Surrogate-model predictions

Within ML-r²SCAN+rVV10, PbFCl-type LaSF(001) covered by hexagonal NiSb(0001) (remark: this method failed a lab check: work of separation) is found to have a work of separation of 1.73 J/m². Within ML-r²SCAN+rVV10, monoclinic Gd3BiO3(100) covered by orthorhombic VB(001) (remark: this method failed a lab check: work of separation) is found to have a work of separation of 2.38 J/m². Within ML-r²SCAN+rVV10, hexagonal Tm(0001) covered by cubic LaPt2(111) is found to have a work of separation of 3.14 J/m². P6/mmm AlB2(0001) on P4/mmm CoPt(001) was studied in ML-r²SCAN+rVV10, where its work of separation equals 5.19 J/m².